# Machine-learning estimates for materials that may not exist (not first-principles results)

We ran ML-r2SCAN+rVV10 on Ru(0001) on BaO(001) (rock salt structure) (remark: this method failed a lab check) and found that its interfacial work of separation is 0.96 J/m^2.

We ran ML-DD-RSH-CAM with spin-orbit coupling on Pb2HfTiO8 in P2/c and found that its predicted energy gap is 3.53 eV.

We ran ML-r2SCAN+rVV10 with HSE06 band edges on CuInTe₂ (110) on a GeAsSe (001) substrate and found that its valence band step from the substrate to the film is 1.18 eV.

When FrCu2TaSe4 in Ama2 is calculated with ML-r2SCAN and r2SCAN+rVV10, the high-frequency dielectric constant is 5.35.